Task: estimate the ML-r2SCAN meta-GGA result for a neutral V_C center in InLu3C in Pm-3m (carbon-rich environment).
Answer: formation enthalpy 2.04 eV

Task: estimate the ML-r2SCAN meta-GGA result for a neutral V_C center in Zr2HfC3 in Immm (carbon-rich environment).
Answer: formation enthalpy 1.03 eV

Task: estimate the ML-r2SCAN meta-GGA result for a neutral V_Sn center in Sn5Ga6Sr6Te2S23 in P21 (tin-rich environment).
Answer: formation enthalpy 2.03 eV

Q: What does ML-r2SCAN meta-GGA give for a neutral V_O center in indium digermanate in C2/m (oxygen-rich environment)?
A: The formation enthalpy is 3.28 eV.

Task: estimate the ML-r2SCAN meta-GGA result for a neutral Pt vacancy in Rh3Pt in Pm-3m (Pt-rich).
Answer: formation enthalpy 2.06 eV

Task: estimate the ML-r2SCAN meta-GGA result for a neutral In vacancy in Y4Ru3In in P4/mmm (In-rich).
Answer: formation enthalpy 1.75 eV

Task: estimate the ML-r2SCAN meta-GGA result for a neutral Ni vacancy in CaNi in Pnma (Ni-rich).
Answer: formation enthalpy 0.48 eV

Task: estimate the ML-r2SCAN meta-GGA result for a neutral V_Nb center in sodium metaniobate in R-3c (niobium-rich environment).
Answer: formation enthalpy 14.77 eV

Q: What does ML-r2SCAN meta-GGA give for a neutral V_Sn center in Sn4PdSr in Cmcm (tin-rich environment)?
A: The formation enthalpy is 0.33 eV.

Q: What does ML-r2SCAN meta-GGA give for a neutral O vacancy in GdBi2O4I in I41/acd (O-rich)?
A: The formation enthalpy is 4.11 eV.

Q: What does ML-r2SCAN meta-GGA give for a neutral Sr vacancy in SrHfO3 in Pnma (Sr-rich)?
A: The formation enthalpy is 9.90 eV.

Q: What does ML-r2SCAN meta-GGA give for a neutral O vacancy in KRbMoO4 in P1 (O-rich)?
A: The formation enthalpy is 4.91 eV.

Task: estimate the ML-r²SCAN+rVV10 result for a neutral V_Te center in Al6ZrK2Te6Se3 in P1 (tellurium-rich environment).
Answer: formation enthalpy 2.94 eV

Task: estimate the ML-r²SCAN+rVV10 result for a neutral Au vacancy in Cs2AuI in P4/mmm (Au-rich).
Answer: formation enthalpy 0.76 eV

Q: What does ML-r²SCAN+U give for a neutral V_O center in Mn3Cu3As2RuO16 in P1 (oxygen-rich environment)?
A: The formation enthalpy is 1.70 eV.

Q: What does ML-r2SCAN meta-GGA give for a neutral V_Rb center in Li2KRbO2 in C2/m (rubidium-rich environment)?
A: The formation enthalpy is 2.56 eV.